Estimates from a network trained on simulations:

[ML-r2SCAN with HSE06 band edges] Zn2VO3N (Pnma), interstitial N, in the growth that favours it most (remark: further charges may be stable): formation energy with Fermi level at valence band top (charge 0) = 4.13 eV
[ML-r2SCAN+rVV10 with HSE06 band edges] Bi3SnInSe6S (R3m), Vac_Bi defect, in the growth that favours it most (remark: further charges may be stable): formation energy with Fermi level at valence band top (charge 0) = 1.06 eV
[ML-r2SCAN with HSE06 band edges] Ga2Al2SrBaS8 (Fddd), S_i defect, in the growth that favours it most (remark: further charges may be stable): formation energy with Fermi level at valence band top (charge 0) = 0.98 eV
[ML-r2SCAN with HSE06 band edges] PaCu2RbS4 (Cmcm), N_S defect, in the growth that favours it most (remark: further charges may be stable): formation energy with Fermi level at valence band top (charge 0) = 2.56 eV
[ML-r2SCAN with HSE06 band edges] Y2S6O21 (P-1), Dy_Y defect, in the growth that favours it most (remark: further charges may be stable): formation energy with Fermi level at valence band top (charge 0) = 0.07 eV
[ML-r2SCAN with HSE06 band edges] Ga2O3 (R-3c), Ni on Ga's site, in the growth that favours it most (remark: further charges may be stable): formation energy with Fermi level at valence band top (charge 0) = 1.08 eV
[ML-r2SCAN with HSE06 band edges] AlMnSi (I4mm), Ga_Si defect, in the growth that favours it most (remark: further charges may be stable): formation energy with Fermi level at valence band top (charge 0) = 1.42 eV
[ML-r2SCAN+rVV10 with HSE06 band edges] LaKTe2 (R-3m), Sb_Te defect, in the growth that favours it most (remark: further charges may be stable): formation energy with Fermi level at valence band top (charge 0) = 1.18 eV
[ML-r2SCAN with HSE06 band edges] Cu6FeLu4GeO12 (I-42m), O_i defect, in the growth that favours it most (remark: further charges may be stable): formation energy with Fermi level at valence band top (charge 0) = 1.05 eV
[ML-r2SCAN with HSE06 band edges] WO3 (Pna21), interstitial O, in the growth that favours it most (remark: further charges may be stable): formation energy with Fermi level at valence band top (charge 0) = 2.82 eV
[ML-r2SCAN+rVV10 with HSE06 band edges] SrHg2MgTe4 (I-42m), Vac_Te defect, in the growth that favours it most (remark: further charges may be stable): formation energy with Fermi level at valence band top (charge 0) = 1.53 eV
[ML-r2SCAN+rVV10 with HSE06 band edges] ordered Mg0.5Zn0.5Se (R3m), Ga_Zn defect, in the growth that favours it most (remark: further charges may be stable): formation energy with Fermi level at valence band top (charge 0) = 1.18 eV
[ML-r2SCAN with HSE06 band edges] Ag3Ge3P2S8 (F-43m), Mn_Ge defect, in the growth that favours it most (remark: further charges may be stable): formation energy with Fermi level at valence band top (charge 0) = 0.57 eV
[ML-r2SCAN with HSE06 band edges] Sr3BeF8 (Pm-3m), Vac_F defect, in the growth that favours it most (remark: further charges may be stable): formation energy with Fermi level at valence band top (charge 0) = 1.06 eV
[ML-r2SCAN with HSE06 band edges] La2OS2 (Cmc21), P on S's site, in the growth that favours it most (remark: further charges may be stable): formation energy with Fermi level at valence band top (charge 0) = 1.41 eV
[ML-r2SCAN with HSE06 band edges] strontium phosphate (Sr3(PO4)2) (R-3m), O_i defect, in the growth that favours it most (remark: further charges may be stable): formation energy with Fermi level at valence band top (charge 0) = 3.07 eV
[ML-r2SCAN with HSE06 band edges] Sr2VN3 (C2/c), Zn on V's site, in the growth that favours it most (remark: further charges may be stable): formation energy with Fermi level at valence band top (charge 0) = 3.19 eV
[ML-r2SCAN+rVV10 with HSE06 band edges] InAlAs2 (I-42d), Pr on In's site, in the growth that favours it most (remark: further charges may be stable): formation energy with Fermi level at valence band top (charge 0) = 2.06 eV
[ML-r2SCAN+rVV10 with HSE06 band edges] ordered InAs0.25Sb0.75 (Cm), N_Sb defect, in the growth that favours it most (remark: further charges may be stable): formation energy with Fermi level at valence band top (charge 0) = 1.87 eV
[ML-r2SCAN with HSE06 band edges] ordered CaSe0.2S0.8 (C2/m), La_Ca defect, in the growth that favours it most (remark: further charges may be stable): formation energy with Fermi level at valence band top (charge 0) = 0.80 eV
[ML-r2SCAN with HSE06 band edges] Cu2CdGeS4 (Pmn21), Lu on Ge's site, in the growth that favours it most (remark: further charges may be stable): formation energy with Fermi level at valence band top (charge 0) = 2.20 eV
[ML-r2SCAN+rVV10 with HSE06 band edges] ordered Mg0.75Hg0.25Se (P-43m), Ni_Mg defect, in the growth that favours it most (remark: further charges may be stable): formation energy with Fermi level at valence band top (charge 0) = 0.66 eV
[ML-r2SCAN with HSE06 band edges] GaMg2PN4 (Pmn2_1), Li_Mg defect, in the growth that favours it most (remark: further charges may be stable): formation energy with Fermi level at valence band top (charge 0) = 1.96 eV
[ML-r2SCAN with HSE06 band edges] Cu3Ag3P2S8 (P1), Mg_Cu defect, in the growth that favours it most (remark: further charges may be stable): formation energy with Fermi level at valence band top (charge 0) = 2.08 eV
[ML-r2SCAN with HSE06 band edges] In2Cu2Te3S (C2), Vac_In defect, in the growth that favours it most (remark: further charges may be stable): formation energy with Fermi level at valence band top (charge 0) = 2.15 eV
[ML-r2SCAN with HSE06 band edges] SnHfO4 (Cmmm), H_i defect, in the growth that favours it most (remark: further charges may be stable): formation energy with Fermi level at valence band top (charge 0) = 2.07 eV
[ML-r2SCAN with HSE06 band edges] CuHg2GaS4 (I-4), Si on Ga's site, in the growth that favours it most (remark: further charges may be stable): formation energy with Fermi level at valence band top (charge 0) = 0.43 eV
[ML-r2SCAN with HSE06 band edges] CdGeAsP (I2_12_12_1), Cr_Cd defect, in the growth that favours it most (remark: further charges may be stable): formation energy with Fermi level at valence band top (charge 0) = 1.11 eV
[ML-r2SCAN with HSE06 band edges] IrMgNaH6 (P-43m), Vac_Ir defect, in the growth that favours it most (remark: further charges may be stable): formation energy with Fermi level at valence band top (charge 0) = 3.93 eV
[ML-r2SCAN+rVV10 with HSE06 band edges] SnSi2As4 (P-42m), Si_As defect, in the growth that favours it most (remark: further charges may be stable): formation energy with Fermi level at valence band top (charge 0) = 1.30 eV
[ML-r2SCAN+rVV10 with HSE06 band edges] Pb7SnS8 (R3m), N_Sn defect, in the growth that favours it most (remark: further charges may be stable): formation energy with Fermi level at valence band top (charge 0) = 2.93 eV
[ML-r2SCAN with HSE06 band edges] TiWO10P2 (Pmn2_1), Cl_O defect, in the growth that favours it most (remark: further charges may be stable): formation energy with Fermi level at valence band top (charge 0) = 1.23 eV